Output of a DFT surrogate for materials that may not exist

formula; symmetry; system; method; remark; result
PbSnO3–BiScO3 heterointerface, (001) orientation, at the in-plane lattice constant of KTa0.5Nb0.5O3; -; -; an ML model of a dielectric-dependent hybrid+SOC; this method failed a lab check; VBO (PbSnO3 relative to BiScO3) -0.30 eV
CuIr2Ru6O18; P3m1; -; ML-r²SCAN+U; -; E_form -1.04 eV per atom
HfTi2O5; Cmc21; (130) surface; ML-r²SCAN+U; -; γ_surf 1.21 J/m²
a-As5Ge15Sb32Se48; -; -; ML-r²SCAN with HSE06's shift; "a learned potential made the glass; this method failed a lab check"; estimated Tauc gap 0.91 eV
Sr2Ag2Cd2S5; C2/m; neutral missing sulfur atom (V_S), S-rich; ML-r2SCAN; -; formation enthalpy 2.07 eV
(10-2)-oriented CsY2InSe4 surface; Pm; -; ML-r²SCAN+rVV10; -; E_vac − E_VBM 4.14 eV
amorphous Al82Mg18 oxide; -; -; ML-r²SCAN with HSE06's shift; "a learned potential made the glass; this method failed a lab check"; estimated Tauc gap 5.27 eV
CuBSe2; I-42d; interstitial copper (Cu_i), in the growth that favours it most; ML-r²SCAN with HSE06 band edges; further charges may be stable; E_form (E_F at midgap) 2.72 eV
Ba2CaIn2As4; C2/m; -; ML-HSE06; -; estimated band gap E_g 0.68 eV
H2Si2O3; Ccc2; -; ML-r2SCAN; -; isotope-pure κ_ph at T = 300 K, averaged over directions (BTE, r2SCAN) 4.3 W/(m·K)
(012)-oriented K7NbP4 surface; Pmn21; -; ML-r²SCAN+rVV10; -; E_vac − E_VBM 2.24 eV
CsKCdSiTe4; C2/c; temperature: 300; ML-r2SCAN; -; isotope-pure κ_ph at T = 300 K, averaged over directions (BTE, r2SCAN) 0.261 W/(m·K)
MgNiAu4; C2/m; -; ML-r2SCAN; -; G 32.4 GPa
K2ZnTe2; Ibam; -; ML-HSE06; -; estimated band gap E_g 2.95 eV
YScO3–SrxPb1−xTiO3 (x = 0.5) heterointerface, (001) orientation, at the in-plane lattice constant of SrHf0.25Ti0.75O3; -; -; an ML model of a dielectric-dependent hybrid+SOC; this method failed a lab check; CBO (Sr0.5Pb0.5TiO3 relative to YScO3) -3.12 eV
Sc2SbN; P63/mmc; (10-10) surface; ML-r2SCAN; -; γ_surf 0.92 J/m²